Estimates for ideal, clean interfaces

ruthenium diboride-structured RuB₂(110)/Ni(111) interface by ML-r2SCAN+rVV10 (remark: this method has passed no lab check, and failed one on pairs that react) → work of separation 4.35 J/m²
TaN(11-20) (P-62m) on ZrW₂(111) (Fd-3m) by ML-r2SCAN+rVV10 → work of separation 4.39 J/m²
PtIn₂(111) (Fm-3m) on InAs(111)A (F-43m) by ML-r2SCAN+rVV10 (remark: this method failed a lab check: work of separation) → work of separation 1.13 J/m²
Bi₂Ir₂O₇(100) (Fd-3m) on ZrN(100) (Fm-3m) by ML-r2SCAN+rVV10 → work of separation 3.03 J/m²
NbP(101) (I4₁md) on ScGe₂(021) (Cmcm) by ML-r2SCAN+rVV10 → work of separation 2.6 J/m²
HfB₁₂(100) (Fm-3m) on Ge₂ON₂(110) (Cmc2₁) by ML-r2SCAN+rVV10 (remark: this method failed a lab check: work of separation) → work of separation 2.95 J/m²
Ti₃AlC(100) (Pm-3m) on CsF(110) (Fm-3m) by ML-r2SCAN+rVV10 (remark: this method failed a lab check: work of separation) → work of separation 0.9 J/m²
RuB₂(001) (Pmmn) on LaFeO₃(110) (Pnma) by ML-r2SCAN+rVV10 (remark: this method failed a lab check: work of separation) → work of separation 2.01 J/m²
TaAs₂(10-1) (C2/m) on RbNdS₂(10-14) (R-3m) by ML-r2SCAN+rVV10 (remark: this method failed a lab check: work of separation) → work of separation 0.49 J/m²
Nd₂O₃(0001) (P-3m1) on Tb₂O₂Te(101) (I4/mmm) by ML-r2SCAN+rVV10 → work of separation 1.18 J/m²
SiO₂(111) (α-cristobalite type)/Zn(0001) interface by ML-r2SCAN+rVV10 (remark: this method failed a lab check: a work of adhesion's change between two substrates) → work of separation 0.35 J/m²
Ce(111) on B-ended TiB2(0001) (aluminium diboride structure) by ML-r2SCAN+rVV10 (remark: this method has passed no lab check, and failed one on pairs that react) → work of separation 4.98 J/m²